compound	space group	system	functional	remark	result
ZrWTc2	No. 225	-	ML-DFT (r2SCAN)	-	ΔHf -0.25 eV atom⁻¹
Ti3Pt2	No. 129	-	ML-DFT (r2SCAN)	-	estimated band-gap energy 0.00 eV
GePBr	No. 29	-	ML-DFT (r2SCAN)	-	ΔHf -0.33 eV atom⁻¹
AlGe2	Fm-3m	(211) surface	ML-DFT (r2SCAN)	-	surface energy σ 0.54 J/m²
In3PTe2Se	Pmn21	-	ML-r²SCAN+rVV10	without LO-TO splitting	highest Γ-point phonon frequency 314 cm-1
(110)-oriented K2Si6Te13 surface	No. 12	-	ML-RPBE	-	RPBE adsorption energy of H 0.43 eV
LaBiTc2O10	P1	-	ML-DFT (r2SCAN)	-	static εr 12.0
ErGa3 on a Ge(111) substrate	-	-	ML-r²SCAN with HSE06 band edges	this method failed a lab check; 4f levels left out	Schottky barrier height for electrons 0.42 eV
(11-28)-oriented Sr3(BO3)P surface	No. 194	-	ML-r²SCAN+rVV10	-	VBM depth below vacuum 2.64 eV
amorphous S67La33 oxynitride with 21% N	-	-	ML-DFT (r2SCAN)	a learned potential made the glass	estimated Eg (with band tails) 3.24 eV
monolayer GaS on RuAl(110)	-	-	ML-r²SCAN+rVV10 with HSE06 band edges	this method failed a lab check	Schottky barrier height for electrons 0.89 eV
SnO2	P42/mnm	O migration by the vacancy mechanism, charge: -2, path: the easiest	ML-HSE06 on a learned potential's paths	-	E_mig 1.38 eV